Rough figures, taken from calculations and perturbed at random

Within approximate HSE06, N on O's site next to N on O's site in θ-Al2O3 [C2/m] is found to have a binding energy (positive if they attract) (between neutral defects) of 1.65 eV.

Mn on Ga's site next to Sn on Ga's site in wurtzite GaN [P63mc] was studied in approximate HSE06, where its binding energy (positive if they attract) (Fermi level at the valence band's top) equals -0.72 eV.

Within approximate HSE06, the N(O)-N(O) associate in monoclinic hafnia is found to have a transition level above valence band (+3/+2) of 2.21 eV.

The N(Ge)-Al(Ge) associate in diamond-cubic germanium [Fd-3m] was studied in approximate HSE06, where its binding energy (positive if they attract) (between neutral defects) equals 1.74 eV.

Within approximate r2SCAN, vacancy-assisted diffusion of substitutional Ta on Ti sites in TiO2 (titania) [I41/amd] (anatase, q = -3) (remark: The r2SCAN search in 96 sites also met a path whose top is at only about 2.3 eV) is found to have a migration barrier (along [1 0 0]) of 3.09 eV.

Within approximate HSE06, the N(i)-F(C) associate in 4H-silicon carbide (remark: F_C–N_i(+2) can rearrange into a lower defect; F_C–N_i can rearrange into a lower defect) is found to have a transition level above valence band (+2/+1) of 0.1 eV.

Within approximate HSE06, the H(i)-Y(La) associate in A-lanthana is found to have a transition level above valence band (+1/-1) of 3.55 eV.

Al on B's site next to O on N's site in h-BN [P63/mmc] was studied in approximate HSE06, where its transition level above valence band (+1/0) equals 3.93 eV.

Within approximate HSE06, the Te(Si)-Bi(Si) associate in diamond cubic silicon [Fd-3m] is found to have a transition level above valence band (+3/+1) of 0.22 eV.

The Ti(Hf)-Sc(Hf) associate in HfZrO4 (HZO) [Pc] (alloy in an ordered configuration) was studied in approximate HSE06 (remark: the host may rearrange around Sc_Hf–Ti_Hf(+2); the host may rearrange around Sc_Hf(+1); the host may rearrange around Ti_Hf(+2)), where its binding energy (positive if they attract) (Fermi level at the host's own trapped hole's level) equals -0.06 eV.

Within approximate HSE06, the S(O)-Hf(Si) associate in alpha-quartz silicon dioxide is found to have a binding energy (positive if they attract) (Fermi level at mid-gap) of 0.16 eV.